Estimates for ideal, clean interfaces

| Compound | Method | Remark | Work of separation [J/m²] |
|---|---|---|---|
| monoclinic MoO₂ (100) with a TmTl (110) overlayer | ML-estimated r²SCAN+rVV10 | - | 2.52 |
| Pnma PtSi(101) on Im-3m Na(110) | ML-estimated r²SCAN+rVV10 | - | 1.74 |
| V₆Si₅ (010) with a Ti₅Te₄ (110) overlayer | ML-estimated r²SCAN+rVV10 | - | 1.58 |
| rhombohedral Al₂O₃ (01-12) with a Rh (111) overlayer | ML-estimated r²SCAN+rVV10 | this method failed a lab check: work of separation | 1.72 |
| C2/m CuAl(001) on P42/mnm GeO2(110) | ML-estimated r²SCAN+rVV10 | this method failed a lab check: work of separation | 1.67 |
| TiTc (111) with a Bi₂Ir₂O₇ (111) overlayer | ML-estimated r²SCAN+rVV10 | - | 3.98 |
| InVO₄ (011) with a PbS (110) overlayer | ML-estimated r²SCAN+rVV10 | - | 0.54 |
| Cu₆Sn₅ (100) with a Nb₂Se₃ (10-1) overlayer | ML-estimated r²SCAN+rVV10 | - | 0.81 |
| K₂Se (111) with a K₃Bi (0001) overlayer | ML-estimated r²SCAN+rVV10 | - | 0.35 |
| ZnO₂H₂ (101) with a KBr (110) overlayer | ML-estimated r²SCAN+rVV10 | - | 0.42 |
| Sr₃Sn₂O₇ (100) with a LaCuO₂ (01-12) overlayer | ML-estimated r²SCAN+rVV10 | - | 0.83 |
| hexagonal MoTe₂ (0001) with a GeSb₂Te₄ (0001) overlayer | ML-estimated r²SCAN+rVV10 | - | 0.27 |
| TiTe₂ (0001) with a TiGe₂ (010) overlayer | ML-estimated r²SCAN+rVV10 | - | 0.55 |
| RuB₂ (001) with a TaS₂ (0001) overlayer | ML-estimated r²SCAN+rVV10 | - | 2.02 |
| Cu₃Ge (001) with a Fe₂B (101) overlayer | ML-estimated r²SCAN+rVV10 | - | 2.96 |
| Ba (110) on a Mo-terminated Mo₂B (001) substrate | ML-estimated r²SCAN+rVV10 | this method has passed no lab check, and failed one on pairs that react | 1.95 |